Surrogate-model predictions

{"compound": "SiC", "space_group": "P63mc", "system": "mobile interstitial Co in charge state +2, 4H", "method": "ML-estimated r2SCAN", "migration barrier [eV]": 2.33}
{"compound": "monoclinic HfO2", "system": "hydrogen atom at an interstitial site beside a titanium atom occupying a hafnium site", "method": "ML-HSE06", "remark": "shallow levels aren't counted", "thermodynamic -2/-3 level above the valence band [eV]": 5.58}
{"compound": "alpha-Al2O3", "space_group": "R-3c", "system": "complex of H at an interstitial site and Li at a site normally held by Al at nearest-neighbour separation", "method": "ML-predicted HSE06", "binding energy evaluated at the valence band's top [eV]": 0.37}
{"compound": "wurtzite GaN", "system": "nearest-neighbor pair of Y replacing a Ga atom and Fe at a Ga site", "method": "ML-predicted HSE06", "remark": "shallow levels aren't counted", "position of the +1/0 level above the VBM [eV]": 0.06}